Estimates for ideal, clean interfaces

trigonal Ta2C (01-11)/orthorhombic TiSi (110) interface; ML-r2SCAN+rVV10; work of separation W_sep 3.15 J/m²
cubic CoSi2 (111)/cubic NaCl (100) interface; ML-r2SCAN+rVV10 (remark: this method failed a lab check: work of separation); work of separation W_sep 0.35 J/m²